Estimated by a model fitted to DFT

[ML-r2SCAN+rVV10] Fddd Sc2S3(001) on Fm-3m Ar(110): interface separation energy = 0.18 J/m2
[ML-r2SCAN+rVV10] Pt₂B(0001) on MgO(100) (remark: this method failed a lab check: work of separation): interface separation energy = 1.09 J/m2
[ML-r2SCAN+rVV10] Ba₂ZrS₄(001) on Zn₃Mo₂O₉(101): interface separation energy = 0.74 J/m2
[ML-r2SCAN+rVV10] MgB₂(101̄1) on tetragonal GeO₂(101) (remark: this method failed a lab check: work of separation): interface separation energy = 2.76 J/m2
[ML-r2SCAN+rVV10] Cr₃C₂(001) on CsAu(110) (remark: this method failed a lab check: work of separation): interface separation energy = 1.26 J/m2
[ML-r2SCAN+rVV10] CoSi₂(110) on PbSe(110) (remark: this method failed a lab check: work of separation): interface separation energy = 1.22 J/m2
[ML-r2SCAN+rVV10] RhTe(101̄1) on CdSiAs₂(110) (remark: this method failed a lab check: work of separation): interface separation energy = 1.25 J/m2
[ML-r2SCAN+rVV10] P-3m1 CaZn2As2(10-11) on Pnma CuSbS2(001): interface separation energy = 0.6 J/m2
[ML-r2SCAN+rVV10] Mg(0001) on N-ended TaN(10−12) (tungsten carbide structure) (remark: this method has passed no lab check, and failed one on pairs that react): work of interfacial separation per unit area = 2.3 J/m2
[ML-r2SCAN+rVV10] Cmcm YSi(111) on Cmcm TiSi2(001): interface separation energy = 2.18 J/m2
[ML-r2SCAN+rVV10] HfO₂(010) (Pbca) on cubic C(110): interface separation energy = 2.48 J/m2
[ML-r2SCAN+rVV10] TiB(001) on TaGe₂(0001): interface separation energy = 3.59 J/m2
[ML-r2SCAN+rVV10] Ta₅Si₃(101) on TaSb₂(001): interface separation energy = 4.09 J/m2
[ML-r2SCAN+rVV10] Pt(110) on Ca(111): interface separation energy = 4.16 J/m2
[ML-r2SCAN+rVV10] Hf₅Ge₃(101̄0) on Mn₂Au(001): interface separation energy = 3.49 J/m2
[ML-r2SCAN+rVV10] YRh₂(100) on ThTe(110): interface separation energy = 3.03 J/m2